rhombohedral NaZn₄AuSc₂O₈ [#166] | ML-DFT-r2SCAN | conduction-band effective mass: 0.48 m₀